At the ML-r2SCAN shifted to the HSE06 gap level, AuPtF6 (Cm) shows a birefringence Δn at long wavelengths of 0.255.
At the ML-r2SCAN+rVV10 shifted to the HSE06 gap level, monoclinic C12H11ClMnO (#4) shows a birefringence Δn at long wavelengths of 0.132.
According to ML-r2SCAN+rVV10 shifted to the HSE06 gap, orthorhombic POCl3 (#62) has a birefringence Δn at long wavelengths of 0.050.
According to ML-r2SCAN shifted to the HSE06 gap with spin–orbit coupling, monoclinic Sn3Te2S10 (#12) has a birefringence Δn at long wavelengths of 0.46.
According to ML-r2SCAN shifted to the HSE06 gap, beta-Lu2Si2O7 has a birefringence Δn at long wavelengths of 0.042.
At the ML-r2SCAN shifted to the HSE06 gap level, Ag2FeInS4 (P422) shows a birefringence Δn at long wavelengths of 0.052.
According to ML-r2SCAN shifted to the HSE06 gap, Ba2CaHf3F18 (I4/mmm) has a birefringence Δn at long wavelengths of 0.0081.
According to ML-r2SCAN shifted to the HSE06 gap, monoclinic Cs2BaNb2O7 (#12) has a birefringence Δn at long wavelengths of 0.071.
According to ML-r2SCAN+U shifted to the HSE06 gap, monoclinic YCrP4O12 (#15) has a birefringence Δn at long wavelengths of 0.030.
At the ML-r2SCAN shifted to the HSE06 gap level, ScWN3 (R3c) shows a birefringence Δn at long wavelengths of 0.31.
According to ML-r2SCAN shifted to the HSE06 gap with spin–orbit coupling, PbCuAsSe3 (Pmn21) has a birefringence Δn at long wavelengths of 0.179.
At the ML-r2SCAN shifted to the HSE06 gap level, monoclinic NaLaTh2N4 (#9) shows a birefringence Δn at long wavelengths of 0.147.